Estimates from a network trained on simulations for materials that may not exist:

When SrSe (strontium selenide) [R3m, rhombohedral] (T = 300 K) is calculated with ML-r²SCAN+rVV10, the heat-capacity-weighted anharmonic phonon linewidth as a percentage of frequency is 0.94.
We ran ML-r²SCAN on Na$_{5}$SiO$_{3}$N [P2$_{1}$/m, monoclinic] (T = 300 K) and found that its heat-capacity-weighted anharmonic phonon linewidth as a percentage of frequency is 3.54.
We ran ML-r²SCAN on BaSrNi2S2O2 [P-1] (at 300 K) and found that its heat-capacity-weighted anharmonic phonon linewidth as a percentage of frequency is 2.82.
When BaSi$_{2}$S$_{5}$ [I$\bar{4}$2m, tetragonal] (T = 300 K) is calculated with ML-r²SCAN, the heat-capacity-weighted anharmonic phonon linewidth as a percentage of frequency is 1.81.
When CuTlF$_{6}$ [Cmc2$_{1}$, orthorhombic] (T = 300 K) is calculated with ML-r²SCAN, the heat-capacity-weighted anharmonic phonon linewidth as a percentage of frequency is 4.71.
We ran ML-r²SCAN+rVV10 on KBaPS4 [Pnma] (at 300 K) and found that its heat-capacity-weighted anharmonic phonon linewidth as a percentage of frequency is 6.95.
We ran ML-r²SCAN on Ge$_{3}$Bi$_{3}$As$_{2}$PO$_{18}$ [P$\bar{1}$, triclinic] (T = 300 K) and found that its heat-capacity-weighted anharmonic phonon linewidth as a percentage of frequency is 2.77.
When RbEr2Ag3Se5 [Cmcm] (at 300 K) is calculated with ML-r²SCAN+rVV10, the heat-capacity-weighted anharmonic phonon linewidth as a percentage of frequency is 5.15.
We ran ML-r²SCAN+U on BaTbCuO$_{2}$(BO$_{3}$) [P4bm, tetragonal] (T = 300 K) and found that its heat-capacity-weighted anharmonic phonon linewidth as a percentage of frequency is 3.19.
We ran ML-r²SCAN on LaP$_{4}$Se [Pna2$_{1}$, orthorhombic] (T = 300 K) and found that its heat-capacity-weighted anharmonic phonon linewidth as a percentage of frequency is 1.17.
When SmAsSe [Pnma, orthorhombic] (T = 300 K) is calculated with ML-r²SCAN, the heat-capacity-weighted anharmonic phonon linewidth as a percentage of frequency is 0.69.
We ran ML-r²SCAN+U on Mg$_{5}$Cr$_{3}$O$_{12}$Cl [P6$_{3}$, hexagonal] (T = 300 K) and found that its heat-capacity-weighted anharmonic phonon linewidth as a percentage of frequency is 2.43.